Estimated by a model fitted to DFT

Within estimated DFT-HSE06, Sb on B's site next to interstitial H in BN (F-43m) is found to have a complex binding energy for Sb_B (q = +1) + H_i (q = 0) → (Sb_B-H_i) (q = +1) (energy cost of separating the pair) of 3.12 eV.
A pair made of substitutional Be on the Hf site and a H interstitial defect (Be_Hf–H_i) in monoclinic hafnium(IV) oxide (P2_1/c, No. 14) was studied in ML-estimated DFT-HSE06, where its complex binding energy for neutral pair from neutral constituents (energy cost of separating the pair) equals 5.19 eV.
Within ML-predicted DFT-HSE06, a pair made of substitutional Mg on the Al site and a Mn interstitial defect (Mg_Al–Mn_i) in corundum (aluminum(III) oxide) is found to have a complex binding energy for Mg_Al (q = -1) + Mn_i (q = +2) → (Mg_Al-Mn_i) (q = +1) (energy cost of separating the pair) of 1.16 eV.
Within estimated DFT-HSE06, a pair made of substitutional C on the O site and substitutional Mn on the Si site (CO–MnSi) in zirconium(IV) silicate (ZrSiO4) (I4_1/amd, No. 141) (remark: shallow levels aren't counted) is found to have a (−3/−2) level relative to the valence band maximum of 4.81 eV.
A pair made of substitutional Sb and a Cu interstitial defect (Sb_Si–Cu_i) in diamond cubic elemental silicon (Fd-3m, No. 227) was studied in ML-DFT-HSE06 (remark: shallow levels aren't counted), where its (0/+1) level relative to the valence band maximum equals 0.89 eV.
A pair made of substitutional Sn on the Ga site and substitutional Sr on the Ga site (SnGa–SrGa) in beta-gallium sesquioxide (C2/m, No. 12) was studied in surrogate DFT-HSE06, where its complex binding energy for neutral pair from neutral constituents (energy cost of separating the pair) equals 3.67 eV.
A pair made of substitutional Zr on the Ga site and a Fe interstitial defect (Zr_Ga–Fe_i) in zinc-blende gallium monophosphide (F-43m, No. 216) was studied in estimated DFT-HSE06 (remark: shallow levels aren't counted), where its (+1/+2) level relative to the valence band maximum equals 0.69 eV.
Ga on As's site next to Sc on In's site in CuAu-I ordered InGaAs2 (P-4m2) (an ordered alloy) was studied in ML-DFT-HSE06, where its complex binding energy for Ga_As (q = -1) + Sc_In (q = 0) → (Ga_As-Sc_In) (q = -1) (energy cost of separating the pair) equals 0.13 eV.